Surrogate-model predictions

Calculations on orthorhombic AlGaN₂(110) [wurtzite (10-10)] covered by hexagonal Ti₂GaC(0001) with ML-r2SCAN+rVV10 (remark: this method failed a lab check: work of separation) yield an ideal work of separation of 3.88 J/m^2.
Calculations on tetragonal TeO₂(110) covered by tetragonal CuGaSe₂(101) with ML-r2SCAN+rVV10 yield an ideal work of separation of 0.7 J/m^2.
Calculations on a film of NiAl(110) on LaGaO₃(010) with ML-r2SCAN+rVV10 (remark: this method failed a lab check: a work of adhesion's change between two substrates) yield an ideal work of separation of 2.02 J/m^2.
With ML-r2SCAN+rVV10, we obtain for rhombohedral BaGeF₆(112̄0) covered by δ-NbN(100) (remark: this method failed a lab check: work of separation) an ideal work of separation of 1.06 J/m^2.
With ML-r2SCAN+rVV10, we obtain for Fm-3m PtIn2(111) on I41/amd WB(001) an ideal work of separation of 2.03 J/m^2.
Calculations on cubic La(100) covered by hexagonal Co(101̄0) with ML-r2SCAN+rVV10 yield an ideal work of separation of 3.62 J/m^2.
Calculations on trigonal BaZnO₂(101̄0) covered by orthorhombic As₂SO₆(001) with ML-r2SCAN+rVV10 yield an ideal work of separation of 0.53 J/m^2.
With ML-r2SCAN+rVV10, we obtain for cubic MgRh₂O₄(110) covered by cubic KCl(110) an ideal work of separation of 1.03 J/m^2.
With ML-r2SCAN+rVV10, we obtain for orthorhombic KO(110) covered by cubic C(100) an ideal work of separation of 0.9 J/m^2.
Calculations on cubic Nb₃Sn(111) covered by monoclinic Hf₂Te(100) with ML-r2SCAN+rVV10 yield an ideal work of separation of 2.31 J/m^2.
With ML-r2SCAN+rVV10, we obtain for fcc Al(100) covered by rock-salt NdSb(100) an ideal work of separation of 1.18 J/m^2.
Calculations on L12 ThRh₃(111) covered by B2 TiRe(111) with ML-r2SCAN+rVV10 yield an ideal work of separation of 4.32 J/m^2.
Calculations on R-3m KLuS2(10-14) on I-42m Cu2CdSiTe4(110) with ML-r2SCAN+rVV10 yield an ideal work of separation of 0.5 J/m^2.
With ML-r2SCAN+rVV10, we obtain for hexagonal NbB₂(112̄0) covered by cementite-type Cr₃C(001) an ideal work of separation of 5.86 J/m^2.
With ML-r2SCAN+rVV10, we obtain for a film of Sc(0001) on KCl(110) (remark: this method failed a lab check: a work of adhesion's change between two substrates) an ideal work of separation of 0.72 J/m^2.
Calculations on aragonite-type LaBO₃(100) covered by fcc Al(111) with ML-r2SCAN+rVV10 (remark: this method failed a lab check: work of separation) yield an ideal work of separation of 0.9 J/m^2.
Calculations on rhombohedral BiI₃(011̄2) covered by TiSi₂(010) (Fddd) with ML-r2SCAN+rVV10 (remark: this method failed a lab check: work of separation) yield an ideal work of separation of 0.95 J/m^2.
Calculations on a film of Nb(110) on B-terminated MgB₂(101̄4) with ML-r2SCAN+rVV10 (remark: this method has passed no lab check, and failed one on pairs that react) yield an ideal work of separation of 3.12 J/m^2.
With ML-r2SCAN+rVV10, we obtain for orthorhombic Si₂N₂O(110) covered by trigonal Ta₂C(101̄0) (remark: this method failed a lab check: work of separation) an ideal work of separation of 3.2 J/m^2.
Calculations on a film of Zn(0001) on Nb₂O₅(100) with ML-r2SCAN+rVV10 (remark: this method failed a lab check: a work of adhesion's change between two substrates) yield an ideal work of separation of 0.55 J/m^2.
With ML-r2SCAN+rVV10, we obtain for a film of CoAl(110) on MoSi-terminated Mo₃Si(001) (remark: this method has passed no lab check, and failed one on pairs that react) an ideal work of separation of 4.06 J/m^2.
With ML-r2SCAN+rVV10, we obtain for monoclinic MgMoO₄(010) covered by cubic BeS(110) an ideal work of separation of 0.69 J/m^2.
With ML-r2SCAN+rVV10, we obtain for Amm2 La4O4Se3(100) on R-3m RbTmS2(0001) an ideal work of separation of 0.59 J/m^2.
With ML-r2SCAN+rVV10, we obtain for I4/mmm Bi2O2Te(101) on I4/mmm Bi2O2Se(101) an ideal work of separation of 1.29 J/m^2.
With ML-r2SCAN+rVV10, we obtain for fcc Th(111) covered by fcc Cu(110) an ideal work of separation of 3.08 J/m^2.
Calculations on cubic Mg₃NF₃(100) covered by tetragonal WSi₂(101) with ML-r2SCAN+rVV10 (remark: this method failed a lab check: work of separation) yield an ideal work of separation of 1.3 J/m^2.
With ML-r2SCAN+rVV10, we obtain for orthorhombic TcP₃(100) covered by hexagonal Be(0001) (remark: this method failed a lab check: work of separation) an ideal work of separation of 2.51 J/m^2.
Calculations on hexagonal MoN(101̄0) covered by cubic YMg(110) with ML-r2SCAN+rVV10 yield an ideal work of separation of 3.21 J/m^2.
Calculations on Fm-3m Rb2O(110) on F-43m CdTe(110) with ML-r2SCAN+rVV10 yield an ideal work of separation of 0.93 J/m^2.
Calculations on I41/amd YSi2(103) on I4/mmm TiAl3(101) with ML-r2SCAN+rVV10 yield an ideal work of separation of 2.69 J/m^2.
With ML-r2SCAN+rVV10, we obtain for orthorhombic Sr₂Nb₂O₇(010) covered by PbFCl-type LaSF(001) an ideal work of separation of 0.46 J/m^2.
With ML-r2SCAN+rVV10, we obtain for Pnma Ir3Si4(100) on P4/mbm V3B2(100) an ideal work of separation of 4.45 J/m^2.